Estimates for ideal, clean interfaces

Compound	Theory	Remark	Result
Si (110)/SiS₂ (010) interface	ML-r²SCAN+rVV10	-	interface separation energy 0.2 J m-2
Ti₂C (111)/InS (101) interface	ML-r²SCAN+rVV10	this method failed a lab check: work of separation	interface separation energy 3.7 J m-2
Ba₃V₂O₈ (0001)/TeO₂ (101) interface	ML-r²SCAN+rVV10	-	interface separation energy 0.6 J m-2
MgTe₂ (110)/CaIn₂P₂ (0001) interface	ML-r²SCAN+rVV10	-	interface separation energy 1.2 J m-2
Ga (111)/RbTmO₂ (0001) interface	ML-r²SCAN+rVV10	this method failed a lab check: work of separation	interface separation energy 0.4 J m-2
P21/m Pt6Si5(001) on P63/mmc NiAs(10-11)	ML-r²SCAN+rVV10	-	interface separation energy 2.7 J m-2
DyCl₃ (021)/rhombohedral LaAlO₃ (101̄4) interface	ML-r²SCAN+rVV10	-	interface separation energy 0.8 J m-2
R-3m HgIn(11-20) on R-3m Ca2AsI(10-14)	ML-r²SCAN+rVV10	this method failed a lab check: work of separation	interface separation energy 0.7 J m-2
Ni₂B (101)/MoSi₂ (001) interface	ML-r²SCAN+rVV10	-	interface separation energy 4.5 J m-2
BaSb₂O₆ (112̄0)/orthorhombic BaTiO₃ (100) interface	ML-r²SCAN+rVV10	-	interface separation energy 1.1 J m-2
SrCN₂ (011̄2)/Ca₃VN₃ (001) interface	ML-r²SCAN+rVV10	-	interface separation energy 1 J m-2
NiSi (001)/Cr₃C (001) interface	ML-r²SCAN+rVV10	-	interface separation energy 5 J m-2
PdGa (100)/Sr₂TiO₄ (001) interface	ML-r²SCAN+rVV10	this method failed a lab check: work of separation	interface separation energy 0.9 J m-2
F-43m BP(100) on Fm-3m CeO2(111)	ML-r²SCAN+rVV10	-	interface separation energy 2.6 J m-2
Mo (110)–orthorhombic perovskite-structured LaInO₃ (001) interface	ML-r²SCAN+rVV10	this method failed a lab check: a work of adhesion's change between two substrates	work of interfacial separation per unit area 2.6 J m-2
Tm (101̄0)/Pt (111) interface	ML-r²SCAN+rVV10	-	interface separation energy 5.2 J m-2